Learned estimates of DFT results for possibly hypothetical materials:

ML-r2SCAN, quasi-harmonic to first order run on orthorhombic Mn₈Si₃B₆ in Cmc2₁ finished: mean linear thermal expansion at 300 K by r2SCAN = 9.2 10⁻⁶/K
ML-DFT-r2SCAN run on amorphous Sc₀.₆Ta₀.₂₉Sr₀.₁₁O₁.₇₃₅ (remark: a learned potential made the glass) finished: formation energy = -3.29 eV/atom
ML-DFT-r2SCAN run on triclinic Ti₁₀Cu₂Ir₃Rh₉ in P1 finished: plasma frequency = 2.50 eV
ML-DFT-PBEsol run on cubic Ni₂RhSb in Fm3̄m finished: resistivity at 300 K = 24.6 μΩ cm
ML-r2SCAN with HSE06's shift run on amorphous Ta₀.₈₇B₀.₁₃O₂.₃₇ (remark: a learned potential made the glass; this method failed a lab check) finished: estimated Tauc gap = 4.71 eV
ML-DFT-r2SCAN run on tetragonal In₂SbP in I4̄2d (remark: without LO-TO splitting) finished: highest zone-center phonon frequency = 308 cm⁻¹
ML-r2SCAN+rVV10 run on amorphous Si₀.₆₂Li₀.₃₈O₁.₄₃ (remark: a learned potential made the glass) finished: density = 2.32 g/cm³
an ML model of a learned potential run on amorphous As₀.₂₃Se₀.₁S₀.₆₇ finished: density = 2.76 g/cm³
ML-DFT-r2SCAN run on W in Im-3m, dilute Os solute finished: heat of solution from its element = 0.72 eV
ML-DFT-r2SCAN run on tetragonal MgPPt₆ in P4/mmm finished: formation energy = -0.46 eV per atom
ML-DFT-r2SCAN run on Nb3Si in Pm-3m, (111) surface finished: surface energy = 1.96 J/m²
ML-r2SCAN with HSE06's shift run on amorphous Zr₀.₅₆Ti₀.₂Si₀.₁₇Y₀.₀₇O₁.₉₆₅ (remark: a learned potential made the glass; this method failed a lab check) finished: estimated Tauc gap = 4.49 eV